Estimates, from a fitted model

Columns: ML-estimated linear thermal expansion coefficient [10⁻⁶/K]; ML-estimated incompressibility [GPa]; ML-estimated volume per atom [Å³]
SbSe3: 20.8, 19.6, 27.6
LaMgFeO4: 10.1, 150, 11.93
Cr3Dy2H2O17Te2: 8.6, 88, 12.80
S8SiZr3: 11.1, 53, 21.1
barium strontium cobalt oxide (BaSr7CoO9): 13.7, 93, 17.02
Cd0.93Mg0.07 [P63/mmc]: 29.9, 46.9, 21.6
Ag2NdNiO6P: 11.7, 113, 12.70
Ba2LaTa0.9Nb0.1O6: 7.3, 128, 16.01
Ni-Au compound Ni0.58Au0.42: 14.2, 174, 13.45
KTiVO5: 11.1, 71, 14.32
lithium palladium oxide (Li2Pd3O4): 11.7, 123, 11.12
Zr3GeC2: 7.5, 177, 15.05
cerium chromium antimonide (Ce2CrSb3): 13.0, 69, 26.9
Pd-W compound PdW: 7.2, 266, 14.99
potassium thiogallate (KGaS2): 19.8, 31.5, 24.9
As3Dy2GdO12: 5.3, 134, 13.37
RbLu(WO4)2: 9.9, 108, 13.30
rubidium manganese nickel oxide (Rb2Mn3NiO8): 14.0, 71, 14.08
barium scandium oxide (Ba3Sc2O6): 12.5, 101, 16.77
La7BO12: 10.1, 122, 15.80
CeTeAs: 14.7, 65, 27.3
AlCuSb2 [P4/nmm]: 13.6, 65, 22.4
silver aluminum oxide (Ag3AlO3): 9.4, 94, 14.14
cesium rubidium strontium bromide (Cs0.73Rb0.27SrBr3): 36.4, 16.0, 39.6